# A fitted model's guesses for materials that may not exist

ML-r²SCAN+rVV10 gives Ta2C(01-11) on a ZrTe2(0001) substrate (remark: this method failed a lab check) a work of separation per unit area of 1.17 J/m2.

ML-r²SCAN+rVV10 predicts that Pt(110) on an InVO4(011) substrate (remark: this method failed a lab check) has a work of separation per unit area of 1.31 J/m2.

ML-r²SCAN+rVV10 gives Fm-3m LiF(100) on Fm-3m SrS(100) (remark: this method failed a lab check) a work of separation per unit area of 0.33 J/m2.

ML-r²SCAN+rVV10 predicts that NaCl(100) on a Mg3P2(110) substrate (remark: this method failed a lab check) has a work of separation per unit area of 0.43 J/m2.

ML-r²SCAN+rVV10 gives ZnF2(100) on a Bi2O2Se(101) substrate (remark: this method failed a lab check) a work of separation per unit area of 0.35 J/m2.

ML-r²SCAN+rVV10 gives AlInN2(100) [wurtzite (11-20)] on an InGa3N4(010) [wurtzite (11-20)] substrate (remark: this method failed a lab check) a work of separation per unit area of 4.06 J/m2.

ML-r²SCAN+rVV10 gives hexagonal ZnS(0001)A [4H polytype] on a WS2(0001) substrate, coincidence cell 2 (remark: this method failed a lab check) a work of separation per unit area of 0.22 J/m2.

ML-r²SCAN+rVV10 gives Ba2Nb5O9(001) on an YB2(10-11) substrate (remark: this method failed a lab check) a work of separation per unit area of 1.82 J/m2.